Surrogate-model predictions

Task: estimate the ML-predicted HSE06 result for the nearest-neighbour pair of La at a site normally held by Sn and Nb occupying one Sn site in cassiterite (SnO2).
Answer: binding energy for E_F pinned at the valence band's top 0.15 eV

Q: What does ML-predicted HSE06 give for one Na atom in place of a host Si atom in the first coordination shell of the Te-on-N substitution in beta-Si3N4 (P63/m)?
A: The binding energy in the neutral charge state is 7.39 eV.

Task: estimate the estimated HSE06 result for N at an interstitial site in the first coordination shell of Li on the Ga sublattice in α-GaN.
Answer: pair binding energy at total charge +2 3.71 eV

Task: estimate the ML-HSE06 result for the F_O-Cu_i complex in monoclinic HfO2.
Answer: binding energy associated with F_O(+1) + Cu_i(+2) → F_O–Cu_i(+3) -0.42 eV

Task: estimate the ML-predicted HSE06 result for the Na_Hf-Si_Hf pair in hafnon, HfSiO4.
Answer: fixed-charge binding energy (q = -3) 0.56 eV

Q: What does ML-predicted HSE06 give for Be on Al's site next to Te on O's site in alpha-Al2O3 (R-3c)?
A: The E_B (neutral) is 2.62 eV.

Task: estimate the ML-HSE06 result for the first-neighbour pair formed by a vacant O site and the Si_O substitutional defect in monoclinic ZrO2 (P21/c).
Answer: complex binding energy for total charge +2 1.32 eV

Q: What does ML-HSE06 give for a complex of substitutional B on the Sn sublattice and a vacancy on the Sn site in α-SnO (P4/nmm)?
A: The binding energy (positive if they attract) (Fermi level at the valence band's top) is 1.05 eV.

Task: estimate the ML-predicted HSE06 result for selenium on the silicon site paired with a copper interstitial in 4H-SiC.
Answer: association energy for Se_Si(0) + Cu_i(0) → Se_Si–Cu_i(0) 1.12 eV

Q: What does estimated HSE06 give for Na at an interstitial site and a single Li atom replacing Zn on neighbouring sites in wurtzite ZnO (P63mc)?
A: The binding energy when E_F lies at mid-gap is 0.83 eV.

Task: estimate the estimated HSE06 result for the Li_Ge-Cl_i pair in rutile GeO2 (P42/mnm).
Answer: binding energy with the Fermi level at the valence band's top 1.89 eV

Task: estimate the ML-HSE06 result for substitutional Sr on the Zr site in the first coordination shell of the Na_Zr substitutional defect in HfZrO4 (Pc) (an ordered alloy).
Answer: pair binding energy at total charge -1 1.11 eV

Q: What does estimated HSE06 give for a P atom occupying an O site next to interstitial Be in wurtzite BeO?
A: The complex binding energy with E_F at the conduction band's bottom is -0.17 eV.

Task: estimate the ML-predicted HSE06 result for H at an interstitial site as a nearest neighbour of an interstitial N atom in wurtzite AlN (P63mc).
Answer: binding energy for all-neutral constituents 3.86 eV

Task: estimate the ML-HSE06 result for the 1NN complex of K at an interstitial site with Co substituting for Si in Si-I.
Answer: binding energy evaluated at mid-gap 0.51 eV

Task: estimate the ML-HSE06 result for the Ba_Ga-Be_Ga complex in zinc-blende GaAs (F-43m).
Answer: binding energy (attraction positive) for Ba_Ga(+1) + Be_Ga(-1) + h⁺ → Ba_Ga–Be_Ga(+1) 0.71 eV

Q: What does ML-HSE06 give for a nearest-neighbor pair of the yttrium vacancy and indium in place of one yttrium atom in bixbyite Y2O3?
A: The binding energy (positive if they attract) (In_Y(0) + v_Y(0) → In_Y–v_Y(0)) is 0.44 eV.

Q: What does surrogate HSE06 give for substitutional Sr on the In site as a nearest neighbour of C substituting for In in cubic InP (F-43m)?
A: The binding energy of the 0 complex is 0.87 eV.

Task: estimate the ML-estimated HSE06 result for Zn substituting for Ge beside P at a Ge site in diamond-cubic Ge (Fd-3m).
Answer: fixed-charge binding energy for P_Ge(+1) + Zn_Ge(-2) → P_Ge–Zn_Ge(-1) 0.9 eV

Task: estimate the ML-predicted HSE06 result for a complex of the Nb_Ga substitutional defect and Ag occupying one Zn site at nearest-neighbour separation in crystalline InGaZnO4, with Ga and Zn ordered in rows.
Answer: charge-neutral pair binding energy 2.85 eV

Task: estimate the surrogate HSE06 result for a complex of Be on the W site and P on the Se site in bulk 2H-WSe2.
Answer: complex binding energy for total charge +1 0.79 eV

Q: What does ML-HSE06 give for the C_N-Ti_B complex in h-BN?
A: The binding energy (positive if they attract) (C_N(-1) + Ti_B(0) → C_N–Ti_B(-1)) is 0.31 eV.

Q: What does ML-estimated HSE06 give for the B-on-Si substitution in the first coordination shell of the Mn interstitial in SiGe, ordered as zinc blende (the real alloy is random)?
A: The defect-pair binding energy for B_Si(-1) + Mn_i(+1) → B_Si–Mn_i(0) is 0.61 eV.

Task: estimate the ML-HSE06 result for substitutional Ni on the Ti site and the Hf-on-Ti substitution on neighbouring sites in anatase TiO2 (I41/amd).
Answer: energy lowering upon pairing, Hf_Ti(0) + Ni_Ti(0) + h⁺ → Hf_Ti–Ni_Ti(+1) 0.18 eV